Surrogate-model predictions

## germanium, S_Ge-Zn_Ge complex
ML-estimated HSE06 results
pair binding energy for a Fermi level at the valence band's top: 1.73 eV

## silicon, B occupying one Si site directly beside K at an interstitial site
surrogate HSE06 results
binding energy in the neutral charge state: 1.49 eV

## sphalerite (ZnS), Li on Zn's site next to Se on S's site
ML-estimated HSE06 results
binding energy for E_F pinned at the valence band's top: 0.86 eV

## bixbyite In2O3, W_In-Co_i pair
ML-estimated HSE06 results
neutral-state association energy: -0.43 eV

## polar orthorhombic HfO2, complex of the Ni interstitial and a vacancy on the Hf sublattice at nearest-neighbour separation
ML-predicted HSE06 results
binding energy of the complex formed via v_Hf(-4) + Ni_i(-1) → v_Hf–Ni_i(-5): 0.92 eV

## periclase (MgO), Li on the Mg sublattice in the first coordination shell of Zr on the Mg sublattice
ML-estimated HSE06 results
binding energy of the pair in charge state +1: 1.01 eV

## wurtzite AlN (P63mc), Cl_i-H_i complex
estimated HSE06 results
pair binding energy for a Fermi level at mid-gap: 0.91 eV

## sinoite (Si2N2O), F on N's site next to In on Si's site
surrogate HSE06 results
binding energy of the -3 complex: -0.29 eV

## alpha-quartz SiO2 (P3221), I on O's site next to N on O's site
surrogate HSE06 results
energy lowering upon pairing, I_O(+1) + N_O(0) → I_O–N_O(+1): 0.7 eV

## wurtzite GaN (P63mc), Y on Ga's site next to interstitial O
ML-HSE06 results
neutral-state association energy: 0.54 eV

## alpha-Al2O3 (R-3c), Zr_Al-Cu_i complex
ML-estimated HSE06 results
fixed-charge binding energy for Zr_Al(0) + Cu_i(+1) → Zr_Al–Cu_i(+1): 0.65 eV

## zinc-blende GaAs, Nb on the Ga site next to S in place of one As atom
estimated HSE06 results
binding energy when E_F lies at mid-gap: 0.34 eV

## 4H-SiC (P63mc), F on the Si sublattice as a nearest neighbour of one N atom in an interstitial position
ML-estimated HSE06 results
binding energy (positive if they attract) (F_Si(+1) + N_i(+1) → F_Si–N_i(+2)): 2.94 eV

## quartz-type GeO2, substitutional Sr on the Ge site and the Hf-on-Ge substitution side by side
surrogate HSE06 results
binding energy (positive if they attract) (Hf_Ge(0) + Sr_Ge(-2) → Hf_Ge–Sr_Ge(-2)): 0.18 eV

## HfZrO4 (Pc), Li substituting for Hf next to La occupying one Hf site, an ordered alloy
estimated HSE06 results
binding energy for La_Hf(-1) + Li_Hf(-3) → La_Hf–Li_Hf(-4): -0.19 eV

## beta-Ga2O3 (C2/m), Sr_Ga-V_Ga complex
ML-predicted HSE06 results
neutral binding energy: 2.32 eV